Properties predicted by machine learning for possibly hypothetical materials.

According to ML-r2SCAN, cubic TiMn2S4 (Fd-3m, #227) has a cohesive energy with spin-orbit coupling of 4.49 eV/atom.
According to ML-r2SCAN+rVV10, a Ni(111) coating on α-MoB-structured MoB(110) has a spacing of 1.54 Å.
At the ML-r2SCAN+rVV10 level, BiSc2O2(PO4) (Cmcm) shows a net magnetic moment of 0.000 μB/atom.
According to ML-r2SCAN, trigonal Ni6Co2Cr2ErDy3 (P-31c, #163) (remark: 4f moments left out) has a largest atomic moment of 2.69 μB.
At the ML-r2SCAN level, tetragonal CaNa2P4O12 (P4/nbm, #125) shows a volume of 11.9 Å³/atom.
At the ML-r2SCAN level, tetragonal Sc3GeN (P4/mbm, #127) shows an interband ε2 (1.25 eV) of 17.2.
According to ML-r2SCAN, orthorhombic Rh2Ir3Cu15Sc12La8 (Cmmm, #65) has a lowest plasma frequency of 1.96 eV.
At the ML-r2SCAN level, a neutral N-site vacancy (V_N) in orthorhombic ordered Hf3.5Ti0.5CN3 (Pmmm, #47) shows a change of the net moment by a vacancy of 0.001 μB.